According to ML-HSE, orthorhombic LiCa(SO4)F (Pnma, #62) has an ε∞ of 2.36.